Estimates, from a fitted model

Columns: ML-estimated fundamental band gap [eV]; ML-estimated formation energy [eV/at.]; ML-estimated room-temperature thermal conductivity [W/(m K)]; ML-estimated bulk modulus [GPa]
MnH3I: 3.67 -0.24 2.12 17.3
AgBi(PO3)2: 3.19 -1.86 1.40 58
Rb2Mn3(B4O7)4: 5.07 -2.65 4.59 113
SnTe1.3Se0.7: 0.55 -0.28 1.32 33.5
BaMgGeS4: 3.45 -1.46 1.27 35.5
Tl3.25Ag0.75SnTe3: 0.31 -0.27 0.416 30.4
Ag0.025Cu0.475GePb1.75S4: 1.56 -0.49 0.60 38.7
Li6IrWO8: 1.18 -2.05 2.51 95
Cd0.9991V0.0009Se: 1.76 -0.74 7.0 53
W0.9Ta0.1Se2: 1.32 -0.62 12.5 51
Sr2MgW0.75Mo0.25O6: 3.16 -2.97 3.27 138
orthorhombic SnTe0.8O0.2 (Pnma): 0.40 -0.45 1.00 32.4
Zn0.95Cu0.05Se: 2.41 -0.83 6.6 61
LiNb0.22Ta0.78O3: 4.15 -2.91 3.31 131
Pb0.83Ag0.17Se: 0.41 -0.42 0.52 49.3
FeBrO4: 2.42 -0.53 3.14 38.2